Approximate values from a learned model for possibly hypothetical materials (not first-principles results)

Calculations on CaGa2O4 in #62 with ML-r²SCAN yield a formation energy per atom of -2.45 eV/atom.

Calculations on C10H4S4 in #20 with ML-r2SCAN+rVV10 yield a formation energy per atom of 0.17 eV/atom.

Calculations on NiAuSeI in #26 with ML-HSEsol yield a formation energy per atom of -0.21 eV/atom.

Calculations on IrNbTc2 in #148 with ML-r²SCAN yield a formation energy per atom of -0.27 eV/atom.